Estimates from a network trained on simulations for known or invented materials (not calculations):

- trigonal Cu2 Fe1 Sc7 (space group P3m1): ML-DFT (r2SCAN) smallest principal value of unscreened ħω_p 1.24 eV
- La2Ga3Sn3 (space group Pmmm): ML-DFT (r2SCAN) Young's modulus (Y) 79 GPa
- Ba6Al2O9 (space group I4/m): ML-r2SCAN+rVV10 stiffness coefficient c<sub>33</sub> 146 GPa
- orthorhombic As9 Li1 Na2 Si6 (space group Pccm): ML-r2SCAN + SOC conduction-band spin-splitting constant α 0.0000 eV Å